compound	symmetry	system	functional	remark	result
LaNiAsIn	P4/nmm	-	ML-r²SCAN	-	predicted band gap 0.00 eV
I4/mmm MoSi₂(110)/I4₁/a SrZnF₄(112) interface	-	-	ML-r2SCAN+rVV10	this method failed a lab check	work of separation 0.97 J/m²
PbMo₃O₆(PO₄)₂	P2₁/m, #11	-	ML-r2SCAN+U	-	predicted band gap 2.27 eV
CdIn₄Br₆	P4/mnc, #128	-	ML-r2SCAN+rVV10	without LO-TO splitting	top optical phonon 177 cm-1
Rb₂MoSeCl₅	Pnma, #62	-	ML-r2SCAN+rVV10	-	energy of formation -1.59 eV/atom
Pnma CaTiO3(010) on P21/c ZnAs2(100)	-	-	ML-r2SCAN+rVV10 with HSE06 band edges	-	valence offset (film less substrate) -3.21 eV
(101)-oriented Ag₄AuIn surface	Cmmm, #65	-	ML-RPBE	-	adsorption energy of N by RPBE 2.21 eV
N₂₀H₁₃Br₂P	P1̄, #2	-	ML-r2SCAN+rVV10	-	mean electron mass 7.4 m_e
Si₀.₆₂Ta₀.₂₆Al₀.₁₂O₁.₅₈N₀.₃₂ glass	-	-	ML-r²SCAN	a learned potential made the glass	formation energy -2.55 eV/atom
FePV₄O₁₂	Cmce, #64	-	ML-r2SCAN+U	-	mean electron mass 4.9 m_e
Zn₃InN₃	R3m, #160	-	ML-r²SCAN	-	shear modulus 58 GPa
Sr₂Ca₂Ga₆SO₁₆	R3̄, #148	-	ML-r²SCAN	-	bulk modulus 122 GPa
Fr₂NaAcBr₆	Fm3̄m, #225	-	ML-r2SCAN+rVV10	-	hole mass 2.16 m_e
RuPd2Al3	P4/mmm	-	ML-r²SCAN	-	bulk modulus 186 GPa
MgS/ZnₓMg₁₋ₓS (x = 0.0625) heterojunction, strained to Al₀.₇₅Ga₀.₂₅P (001)	-	-	ML-HSE06+SOC	this method failed a lab check	electron barrier from the first layer into the second -0.03 eV
Ni₂ScMnO₆	P1, #1	-	ML-r2SCAN+U	-	hole mass 5.1 m_e
Ba₂AlGaGe₄O₁₆	P321, #150	-	ML-r²SCAN	-	bulk modulus 101 GPa
MgAl2SnN4	C2/m	-	ML-r2SCAN+rVV10	-	predicted band gap 2.63 eV
P4/nmm TaMoN(001) deposited on P3̄m1 CaMg₂N₂(101̄1), fit 2	-	-	ML-r2SCAN+rVV10 with HSE06 band edges	this method failed a lab check	electron barrier 1.16 eV
P₆₃As₃₇ glass	-	-	ML-r2SCAN with HSE06's shift	a learned potential made the glass; this method failed a lab check	predicted Tauc gap 1.27 eV
Mo2O2ICl5	Pc	-	ML-r2SCAN+U+rVV10	-	energy of formation -1.16 eV/atom
Ag₂InGaO₄	P3̄m1, #164	-	ML-r²SCAN	-	hole mass 1.84 m_e
Li3AcN2	P21/c	C on N's site	ML-r2SCAN with HSE06 band edges	further charges may be stable	transition level above valence band (0/-1) 1.30 eV
Ta₂O₅-PbO-HfO₂ glass (molar ratio 43.9:37.4:18.7)	-	-	ML-r2SCAN with HSE06's shift	a learned potential made the glass; this method failed a lab check	predicted Tauc gap 4.29 eV